Estimated by a model fitted to DFT

- wurtzite GaN, Ba at a site normally held by Ga as a nearest neighbour of C on the N sublattice: surrogate HSE06 binding energy (positive if they attract) (between neutral defects) 1.04 eV
- 4H-SiC, +1 state of the Li_Si-V_Si pair: ML-HSE06 migration barrier 4.62 eV
- ZrO2, +1 state of Na in interstitial configuration, tetragonal: ML-r2SCAN migration barrier 1.95 eV
- zircon (ZrSiO4), B substituting for Si paired with C at a Si site: ML-HSE06 (remark: shallow levels aren't counted) E(+2/+1) − E_VBM 0.26 eV